# Surrogate-model predictions for materials that may not exist (not simulated directly)

compound, symmetry, theory, result
orthorhombic Sr2Cu, Pnma, ML-r²SCAN+rVV10, plasma frequency 2.63 eV
rhombohedral BaSiF6(10-10) with a rhombohedral SnSb2Te4(0001) overlayer, -, ML-r²SCAN+rVV10 with HSE06 band edges, valence-band edge of the film above that of the substrate 5.75 eV